Lu3Pt2Ga9 (space group Imm2) by ML-r²SCAN => electron-phonon resistivity at 300 K 40 micro-ohm cm
Y5Pd2N3 (space group Cmcm) by ML-r²SCAN => electron-phonon resistivity at 300 K 59 micro-ohm cm
Pt6AuSn (space group P4/mmm) by ML-PBEsol with spin–orbit coupling => electron-phonon resistivity at 300 K 26 micro-ohm cm
Hf2Sc (space group I4/mmm) by ML-PBEsol with spin–orbit coupling => electron-phonon resistivity at 300 K 57 micro-ohm cm